Estimates only: a machine-learned model predicted what each named method would give, and no value below is a calculation or measurement. Some random noise has been added.

This section concerns Zn occupying one Si site at the interface between Ti2Pd and Si(110) (remark: an idealized interface), whose segregation energy in ML-r2SCAN is -2.0 eV.
The segregation energy per atom (most stable interface position minus a position inside the semiconductor) obtained with ML-r2SCAN for an interface between amorphous Tb2O3 and Si(001) containing F at an interstitial site (remark: an idealized interface; a learned potential made the glass) is -3.3 eV.
The ML-r2SCAN interfacial segregation energy for the Ga-on-Si substitution at the interface that Si(001) forms with V3Ge (remark: an idealized interface) is -1.26 eV.
Modelling Be substituting for Si at an interface site in the Ta3Au/Si(110) stack (remark: an idealized interface) with ML-r2SCAN, one finds that the segregation energy (negative when the best interface site is more stable than a site inside the semiconductor) is -2.5 eV.
The predicted bulk-to-interface segregation energy for the Os (hcp)/SiGe(001) heterointerface hosting one Cr atom in an interstitial position (remark: an idealized interface), using ML-r2SCAN, is about -1.9 eV.
With ML-r2SCAN, the segregation energy (final minus initial energy as the dopant leaves the semiconductor interior for the best interface site) for a single Ni interstitial at an interface site in the VB/Ge(001) stack (remark: an idealized interface) is -2.3 eV.
According to ML-r2SCAN, the minimum segregation energy (interface minus semiconductor interior, at the most favourable site) for the Yb/Si(001) heterointerface hosting the O_i defect (remark: an idealized interface) equals -1.70 eV.
Q: What is the ML-r2SCAN dopant segregation energy (positive if the dopant prefers the semiconductor interior to every interface site) for a single Nb interstitial in the interfacial region of YSe/Si(001) (remark: an idealized interface)? A: about -0.1 eV.
Within ML-r2SCAN, the interfacial segregation energy for an interstitial F atom placed at the Ca5Ge3-on-Si(110) interface (remark: an idealized interface) comes to -3.9 eV.
At the ML-r2SCAN level, the interface segregation energy (lowest-energy interface site minus semiconductor bulk site) for one Mo atom in an interstitial position at the plane of contact between Sb and SiGe(001) (remark: an idealized interface) is -1.5 eV.
The segregation energy (minimum dopant energy over interface sites minus its energy within the semiconductor) obtained with ML-r2SCAN for the Sc/SiGe(110) heterointerface hosting the Al_i defect (remark: an idealized interface) is about -3.0 eV.
